Estimates, from a fitted model

Columns: ML-estimated volume per atom [Å^3]; ML-estimated Young's modulus [gigapascals]; ML-estimated bulk modulus [GPa]
CdNiCr4S8 = 17.91 100 92
TiGe3C3S2O9 = 18.01 33 19.8
H6AuC3SN2Cl = 12.49 17 13.1
PrV3O9 = 13.80 69 70
RbNa2Br3O9 = 16.26 37 24.7
Fe2N0.65B0.2619Cr0.0081 = 9.82 200 195
K2LiVF6 = 13.28 65 47.5
ClLuMg2P2 = 21.3 90 58
LaPt2Pd = 18.47 150 145
BaAl2Sb2 = 30.2 62 43.9
C4H10Cl3AsZr = 13.19 14 10.5
Cu4AuSe = 14.78 80 107
cubic Li3K3Cr2F12 (Ia-3d) = 13.49 59 46.1
Sb6BiO15 = 12.73 160 99
Sn5Mn4Ni = 18.53 110 67
Ba4Er6Si6Ru3O31 = 13.25 150 115
HgRe2H2F14 = 14.33 19 15.2
Ce3BBr2O2 = 21.6 74 52
HgH9Pd2C4S = 11.17 22 19.0
Sr2Nb2SO10 = 13.65 100 80
B2ZnSe4 = 18.87 100 66
Cs3As5O14 = 16.59 68 45.7
TeCu5 = 14.76 90 94
In7H8BrCoNO = 16.24 38 35.1